| Formula | Symmetry | Method | Reflectivity at 650 nm [%] |
|---|---|---|---|
| orthorhombic Ba4CaAlGa9Sn4 | Pmma | ML-DFT (r2SCAN) | 59.2 |
| hexagonal Sc3Mg2PtBi3 | P-62m | ML-DFT (r2SCAN) | 47.3 |
| orthorhombic CaRhZn4 | Pmma | ML-DFT (r2SCAN) | 69.6 |
| tetragonal Ba8PdAg2In | P4/mmm | ML-DFT (r2SCAN) | 56.6 |
| orthorhombic MgHf2Co2 | Immm | ML-DFT (r2SCAN) | 55.7 |
| trigonal WZnSb2 | P-3m1 | ML-DFT (r2SCAN) | 48.0 |
| trigonal Zr2Sc2V4CoIr6 | P3m1 | ML-DFT (r2SCAN) | 58.0 |
| tetragonal Hf2NiInB | P4/mmm | ML-DFT (r2SCAN) | 46.3 |
| cubic SrRhAs | P2_13 | ML-r2SCAN+rVV10 | 48.4 |
| orthorhombic Co2Ag3Si | Fmmm | ML-DFT (r2SCAN) | 60.9 |
| orthorhombic NbV6CuNiMo | Pmmn | ML-DFT (r2SCAN) | 63.4 |
| rhombohedral AlPd4P2 | R-3m | ML-DFT (r2SCAN) | 60.9 |
| orthorhombic CaCuNiPd4 | Imma | ML-DFT (r2SCAN) | 60.1 |
| YTiSb2Rh | P4/nmm | ML-DFT (r2SCAN) | 48.9 |
| Ag4SF4 | C2/m | ML-DFT (r2SCAN) | 31.3 |
| rhombohedral Y3Rh8O | R3m | ML-DFT (r2SCAN) | 68.4 |